Rough figures, taken from calculations and perturbed at random.

For Se_As at the AlAs/GaAs(001) interface (1.56×10¹⁴/cm²), the approximate hybrid DFT (HSE06) interface segregation energy with respect to a bulk-like site in GaAs is about -0.1 eV.
Checked the approximate DFT (r2SCAN) ΔE_seg (bulk Ge → interface) for Mg in place of Ge or Si at the interface of Ge on Si0.25Ge0.75(001) (1.59×10¹⁴ per cm²) (remark: the alloy is an ordered stand-in) and got about 0.08 eV.
The interface segregation energy with respect to a bulk-like site in Si0.5Ge0.5 that approximate DFT (r2SCAN) assigns to interstitial O at the Si0.5Ge0.5/Si(111) interface (0.65×10¹⁴/cm²) (remark: the alloy is an ordered stand-in) is 0.1 eV.
For the interface segregation energy with respect to a bulk-like site in Si0.5Ge0.5 for P in place of Ge or Si at the interface of Si0.5Ge0.5 on Si(111) (0.65×10¹⁴ per cm²) (remark: the alloy is an ordered stand-in), the approximate DFT (r2SCAN) value is about -0.04 eV.
The table lists the approximate DFT (r2SCAN) ΔE_seg (bulk Ge → interface) for the Ge/Si(001) heterostructure with an interfacial Ge or Si atom replaced by Sn (1.69×10¹⁴/cm²) as about 0.1 eV.
The interface segregation energy with respect to a bulk-like site in Si0.75Ge0.25 that approximate DFT (r2SCAN) assigns to a substitutional Sb impurity (Ge or Si site) at the Si0.75Ge0.25-on-Si(001) interface (0.84×10¹⁴/cm²) (remark: the alloy is an ordered stand-in) is about 0.01 eV.
If you need the ΔE_seg (bulk Ge → interface) for interstitial Cu at the Si0.5Ge0.5/Ge(001) interface (0.78×10¹⁴/cm²) (remark: another sort of site lies lower; the alloy is an ordered stand-in), approximate DFT (r2SCAN) gives about -0.29 eV.
The interface segregation energy with respect to a bulk-like site in Si0.5Ge0.5 that approximate DFT (r2SCAN) assigns to the Si0.5Ge0.5/Ge(001) heterojunction with an interfacial Ge or Si atom replaced by P (0.78×10¹⁴/cm²) (remark: the alloy is an ordered stand-in) is 0.08 eV.
In the approximate DFT (r2SCAN) description of a substitutional Be impurity (Al or Ga site) at the Al0.25Ga0.75N/GaN(0001) interface (2.85×10¹⁴/cm²), the interface segregation energy with respect to a bulk-like site in Al0.25Ga0.75N is about -0.03 eV.
The approximate DFT (r2SCAN) number for the ΔE_seg (bulk Si → interface) of interstitial O at the Si0.75Ge0.25/Si(001) interface (0.84×10¹⁴/cm²) (remark: the alloy is an ordered stand-in; a nearly equal site gives another shift) is about -0.02 eV.
As for the copper interstitial at the interface between In0.25Ga0.75N and the GaN(0001) substrate (2.85×10¹⁴/cm²), the interface segregation energy with respect to a bulk-like site in GaN with approximate DFT (r2SCAN) comes out at about -0.49 eV.
Approximate DFT (r2SCAN) ΔE_seg (bulk Ge → interface) for interstitial oxygen at the interface of germanium grown on (001)-oriented silicon (1.69×10¹⁴/cm²) (remark: a nearly equal site gives another shift): about -1.73 eV.
